Estimated by a model fitted to DFT

| Crystal | Theory | Interface separation energy [J m-2] |
|---|---|---|
| P-31c Ti3O (10-11)/Pm-3m TbZn (110) junction | ML-r2SCAN+rVV10 | 3.03 |
| P63/mmc NiAs (10-10)/Fm-3m Th (111) junction | ML-r2SCAN+rVV10 | 3.12 |
| Pm-3m FeCo (110)/Cmcm YGe3 (021) junction | ML-r2SCAN+rVV10 | 3 |
| R-3 MgTiO3 (0001)/Cmc21 Al4CO4 (110) junction | ML-r2SCAN+rVV10 | 1.64 |